{"compound": "GaNdPb", "space_group": "Imm2", "method": "ML-r2SCAN meta-GGA", "density ρ [g/cm^3]": 8.77}